Values estimated by a neural network (not first-principles results).

We ran an ML model of a dielectric-dependent hybrid+SOC on the PbTiO3/AgTaO3 interface on BaTiO3(001) (remark: this method failed a lab check) and found that its hole barrier from the first layer into the second is 0.55 eV. We ran an ML model of a dielectric-dependent hybrid+SOC on the Ba0.5Pb0.5Hf0.5Ti0.5O3/LaScO3 interface on Ba0.5Pb0.5Sn0.5Ti0.5O3(001) (remark: this method failed a lab check) and found that its hole barrier from the first layer into the second is 0.52 eV.